Learned estimates of DFT results:

crystal & symmetry & theory & result \\
\hline
tetragonal Hf$_{2}$Fe$_{5}$GeB$_{2}$ & P4/mbm & ML-r²SCAN & resistivity times mean free path along best axis 15.8 ×10⁻¹⁶ Ω m² \\
Al4BiSb3 & R3m & ML-r²SCAN & density 4.72 g/cm³ \\
CaVF4 & C2/c & ML-r2SCAN+U shifted to the HSE06 gap & Abbe number 72 \\
rhombohedral Cs$_{12}$BaI$_{14}$ & R-3 & ML-r²SCAN & volume 51.6 Å³/atom \\